Estimates for ideal, clean interfaces

Task: estimate the ML-r2SCAN+rVV10 result for P-6m2 MoP(10-11) on R-3m KLaTe2(0001) (remark: this method failed a lab check: work of separation).
Answer: work of separation (WoS) 0.3 J/m²

Q: What does ML-r2SCAN+rVV10 give for the X1-La2SiO5 (100)/cubic Cs2PbCl6 (100) interface?
A: The work of separation (WoS) is 0.4 J/m².

Q: What does ML-r2SCAN+rVV10 give for the tetragonal SrGa4 (101)/hexagonal PdTe (10-10) interface?
A: The work of separation (WoS) is 1.1 J/m².

Q: What does ML-r2SCAN+rVV10 give for the orthorhombic CoGe2 (110)/cubic Ge (110) interface (remark: this method failed a lab check: work of separation)?
A: The work of separation (WoS) is 2.1 J/m².